Surrogate-model predictions

P-3m1 BaMg2As2(0001) on Pm-3m CsPbCl3(100) was studied in estimated r2SCAN+rVV10, where its work of separation equals 0.7 J/m².

Pnma LaScO3(001) on Pnma CaSnO3(010) was studied in estimated r2SCAN+rVV10, where its work of separation equals 1.8 J/m².

Within estimated r2SCAN+rVV10, cubic Ag(111) deposited on trigonal TiS2(0001) (remark: this method failed a lab check: work of separation) is found to have a work of separation of 1.2 J/m².

orthorhombic Ni2Si(001) deposited on cubic Cu(111) was studied in estimated r2SCAN+rVV10, where its work of separation equals 3.2 J/m².

Within estimated r2SCAN+rVV10, orthorhombic Pd3S(001) deposited on cubic LaZn(110) is found to have a work of separation of 3.4 J/m².

Within estimated r2SCAN+rVV10, cubic ThRh3(110) deposited on hexagonal PtSn(10-11) is found to have a work of separation of 3.5 J/m².

Within estimated r2SCAN+rVV10, orthorhombic SrSnO3(001) deposited on cubic LiZnP(110) is found to have a work of separation of 1.5 J/m².

Im-3m Cr(110) on I4/m Hf5Te4(110) was studied in estimated r2SCAN+rVV10, where its work of separation equals 2 J/m².

orthorhombic PtGe(001) deposited on orthorhombic Ag2BaSnSe4(010) was studied in estimated r2SCAN+rVV10 (remark: this method failed a lab check: work of separation), where its work of separation equals 0.7 J/m².

Within estimated r2SCAN+rVV10, tetragonal Sn(100) deposited on hexagonal WC(10-11) is found to have a work of separation of 2.7 J/m².

P63/mmc Pt2Si3(0001) on P6422 TaSi2(10-10) was studied in estimated r2SCAN+rVV10, where its work of separation equals 3.2 J/m².

Within estimated r2SCAN+rVV10, cubic YIr2(100) deposited on cubic LiBr(100) (remark: this method failed a lab check: work of separation) is found to have a work of separation of 0.7 J/m².

Within estimated r2SCAN+rVV10, monoclinic CoGe(001) deposited on cubic Ir2P(100) is found to have a work of separation of 4.4 J/m².

Within estimated r2SCAN+rVV10, orthorhombic ZrGe(110) deposited on cubic SmRh(110) is found to have a work of separation of 2.5 J/m².

P63/mmc Ti2AlC(0001) on F-43m AlAs(110) was studied in estimated r2SCAN+rVV10 (remark: this method failed a lab check: work of separation), where its work of separation equals 2.9 J/m².

cubic NbN(100) deposited on tetragonal NaMgAs(001) was studied in estimated r2SCAN+rVV10 (remark: this method failed a lab check: work of separation), where its work of separation equals 0.5 J/m².